Estimates, from a fitted model

For each compound: ML-estimated C11 [GPa]; ML-estimated thermal expansion coefficient α [10⁻⁶ K⁻¹]
MnI$_{2}$AgBr: 34 20.4
ZnIn$_{2}$O$_{4}$: 240 7.5
RbBaF$_{3}$: 71 22.9
PbMn$_{0.22}$Nb$_{0.78}$O$_{3}$: 160 7.9
EuPPb$_{3}$C$_{3}$O$_{13}$: 100 12.7
Ti$_{0.6}$Ni$_{0.4}$: 220 11.8
Al$_{0.6}$Sn$_{0.2}$Co$_{6.32}$Ir$_{0.88}$: 250 10.7
CaB$_{5}$Ir$_{4}$Au: 330 6.6
SiHg$_{2}$O$_{4}$: 160 11.4
MnNbCu2: 200 12.2
Sr(HO)2: 90 14.1
cubic ReGe (No. 198): 340 8.9
K7Pt2I3Cl8: 24 40.8
KFe3I10: 21 28.5
VScMo: 170 8.2